Surrogate-model predictions

{"formula": "cubic LaCd(111) on top of tetragonal BaTiO3(100)", "xc": "ML-r2SCAN+rVV10", "remark": "this method failed a lab check: work of separation", "work of separation [J/m²]": 2.8}
{"formula": "cubic InP(110) on top of half-Heusler NdPdBi(110)", "xc": "ML-r2SCAN+rVV10", "work of separation [J/m²]": 1.3}